{"formula": "Ca2SrF6", "sg": "P-3m1", "xc": "ML-r²SCAN and r²SCAN+rVV10", "static dielectric constant": 9.1}
{"formula": "Co2K3SbO6", "sg": "C2/m", "xc": "ML-r²SCAN+U and HSE06", "static dielectric constant": 9.6}
{"formula": "NdAsSe", "sg": "Pnma", "xc": "ML-r²SCAN+rVV10", "static dielectric constant": 21.3}
{"formula": "C14H28N2O6", "sg": "P-1", "xc": "ML-r²SCAN", "static dielectric constant": 3.82}
{"formula": "SrBaCoP2O8", "sg": "P-1", "xc": "ML-PBEsol+U", "static dielectric constant": 9.5}
{"formula": "Zr3CaO7", "sg": "Pnma", "xc": "ML-r²SCAN", "static dielectric constant": 21.7}
{"formula": "KLuErSbO6", "sg": "C2", "xc": "ML-r²SCAN0", "static dielectric constant": 9.1}
{"formula": "CuCrAlO4F3", "sg": "C2/m", "xc": "ML-r²SCAN", "static dielectric constant": 8.2}
{"formula": "ordered Ba1.5Ca10.5Al7Sb15", "sg": "C2", "xc": "ML-r²SCAN", "static dielectric constant": 18.1}
{"formula": "ScAlSrTe4", "sg": "P2/m", "xc": "ML-r²SCAN and r²SCAN+rVV10", "static dielectric constant": 12.9}
{"formula": "LaAsO3", "sg": "P-1", "xc": "ML-r²SCAN+D4", "static dielectric constant": 14.3}
{"formula": "Ca2FeOsO6", "sg": "P-1", "xc": "ML-r²SCAN+U and HSE06", "static dielectric constant": 25.3}
{"formula": "Sn3Ti4CaO12", "sg": "Pmmn", "xc": "ML-r²SCAN and HSE06", "static dielectric constant": 38.8}
{"formula": "BiCs2", "sg": "C2/m", "xc": "ML-r²SCAN and r²SCAN+rVV10", "static dielectric constant": 11.4}
{"formula": "U2GdBa3O9", "sg": "P-1", "xc": "ML-r²SCAN and HSE06", "static dielectric constant": 25.7}
{"formula": "C6H6N4O8", "sg": "P-1", "xc": "ML-r²SCAN", "static dielectric constant": 4.27}
{"formula": "PtPdRb4Se4", "sg": "P63/m", "xc": "ML-r²SCAN and r²SCAN+rVV10", "static dielectric constant": 8.6}
{"formula": "NiZnCuF6", "sg": "P42nm", "xc": "ML-r²SCAN+U and HSE06", "static dielectric constant": 6.32}
{"formula": "C14H19ClO", "sg": "P21/m", "xc": "ML-r²SCAN", "static dielectric constant": 3.67}
{"formula": "Mn2Sc2Sr4O9", "sg": "P-1", "xc": "ML-r²SCAN0", "static dielectric constant": 18.3}
{"formula": "MnYbF5", "sg": "C2/c", "xc": "ML-r²SCAN+U and HSE06", "static dielectric constant": 8.5}
{"formula": "ordered K0.5Na0.5YS2", "sg": "Immm", "xc": "ML-r²SCAN and r²SCAN+rVV10", "static dielectric constant": 11.8}
{"formula": "V2ZnRaO7", "sg": "P21/c", "xc": "ML-r²SCAN", "static dielectric constant": 10.6}
{"formula": "HfInSbS5", "sg": "Pnma", "xc": "ML-r²SCAN and r²SCAN+rVV10", "static dielectric constant": 26.7}